# A fitted model's guesses for known or invented materials (not first-principles results)

| Compound | Space group | Theory | Total (electronic + ionic) dielectric constant |
|---|---|---|---|
| CaPdF4 | I4/mcm | ML-DFT (r2SCAN) | 6.11 |
| La<sub>3</sub>Ga<sub>5</sub>O<sub>12</sub> | Ia-3d, cubic | ML-r2SCANh | 13.3 |